At the ML-r2SCAN level, the amorphous HfO2–crystalline Cr3Al interface, with 2 interfacial O atoms per nm² (remark: a learned potential made the glass) shows a unrelaxed work of separation of 2.78 J/m².
At the ML-HSE06 level, the (100) facet of Ba3SnGe3Se [Pnma] (from the bulk band edges) shows an ionization potential of 3.57 eV.
At the ML-HSE06 level, S on As's site in KNa5AlAs3 [P21/c] (remark: further charges may be stable) shows a transition level above valence band (+1/0) of 1.41 eV.
According to ML-r2SCAN, gamma-Ba4Ta2O9 [P63/m] has an electron effective mass of 1.07 m_e.
At the ML-r2SCAN+U level, strontium tungsten oxide (Sr2W2O7) [C2/c] shows a formation energy of -2.69 eV/atom.
According to ML-r2SCAN+rVV10, F-43m CdS(111)A on Cm ScAl3N4(010) [wurtzite (11-20)], fit 2 (remark: this method failed a lab check) has a work of separation of 1.10 J/m².
According to ML-r2SCAN with HSE06 band edges, a TiC/GaN(000-1) Schottky contact (remark: this method failed a lab check) has an electron barrier of 0.13 eV.
At the ML-r2SCAN level, Ca2PdAg2 intermetallic [C2/m] shows an estimated band gap of 0.00 eV.
According to ML-r2SCAN, FeTiAsO6 [P312] has an electron effective mass of 3.7 m_e.
At the ML-r2SCAN level, LiSrC3O3N3 [C2/c] shows a bulk modulus of 66 GPa.
According to ML-r2SCAN, W2Si3O12 [R-3c] has a hole mass of 4.0 m_e.
At the ML-r2SCAN level, yttrium rhodium sulfide (Y4RhS3) [Cmcm] shows a shear modulus of 45.5 GPa.
According to ML-r2SCAN+rVV10, amorphous Al92Lu8 oxide (remark: a learned potential made the glass) has a formation energy of -3.28 eV/atom.
At the ML-r2SCAN+rVV10 level, a-Se0.51Te0.39As0.1 (remark: a learned potential made the glass) shows a Young's modulus of 16.2 GPa.
At the ML model of a learned potential level, amorphous Si65Ta23Sr12 oxide shows a density of 3.72 g/cm³.
According to ML-r2SCAN, MnNiRhIn intermetallic [F-43m] has a formation energy of -0.38 eV/atom.
At the ML-r2SCAN level, a neutral vacant C site in hafnium tantalum carbide (HfTa2C2) [R-3m] (μ_C at the C-rich limit) shows a formation energy of 2.69 eV.
At the ML-HSE06 + SOC level, the Al0.4375Ga0.5625As0.625P0.375–Ge heterointerface grown on GaP(001) (remark: this method failed a lab check) shows an electron barrier from the first layer into the second of 0.01 eV.
At the ML-RPBE level, the (10-1) facet of NaAgNi2P2O8 [P21/m] shows an adsorption energy of CO by RPBE of -0.57 eV.
At the ML-r2SCAN+rVV10 with HSE06 band edges level, Li at the Cs position in cesium scandium sulfide (Cs3ScS3) [C2/m] (remark: further charges may be stable) shows a transition level above valence band (0/-1) of 3.54 eV.
At the ML-r2SCAN+rVV10 level, MgCl2(0001) (P-3m1) on top of BaO(100) (Fm-3m) (remark: this method failed a lab check) shows a work of separation of 0.21 J/m².
According to ML-r2SCAN+U+rVV10, nickel niobium fluoride (NiNb2F12) [P-1] (remark: without LO-TO splitting) has a highest zone-center phonon of 746 cm-1.
At the ML-r2SCAN level, KGe3As3 [Pnma] shows an electronic permittivity by r2SCAN of 9.9.
According to ML-r2SCAN, a-SiO2/PbO_x/a-HfO2 (remark: a learned potential made the glass; this method failed a lab check; the HfO2 is largely crystalline) has a threshold shift of -0.914 V.